1. film of BLaO3 on 1L WSe2: ML-r2SCAN with hybrid band edges (remark: a learned potential made the glass; this method failed a lab check) electron barrier 2.87 eV